Estimates from a network trained on simulations for real and hypothetical materials:

[ML-r²SCAN] Sc3Hf4Al (space group No. 166): second-order elastic constant C44 = 48 GPa
[ML-r²SCAN+U] GeAlW2O8 (space group P-1): second-order elastic constant C44 = 107 GPa
[ML-r²SCAN+rVV10] Ge12H12CoO6 (space group No. 14): second-order elastic constant C44 = 13 GPa
[ML-r²SCAN] Ni5SbAs3Pb2S2 (space group No. 12): second-order elastic constant C44 = 33 GPa
[ML-r²SCAN] Ti2AlCrMo2 (space group P-3m1): second-order elastic constant C44 = 67 GPa
[ML-r²SCAN] La6HfAg2TeO14 (space group No. 81): second-order elastic constant C44 = 34 GPa
[ML-r²SCAN] LuMgAl (space group No. 189): second-order elastic constant C44 = 68 GPa
[ML-r²SCAN+U] Na2Zr3Mn17Cr6O48 (space group No. 166): second-order elastic constant C44 = 67 GPa